crystal & space group & functional & average electron effective mass [m₀] \\
\hline
C4H9NaO7 & P-1 & ML-r2SCAN meta-GGA & 5.9 \\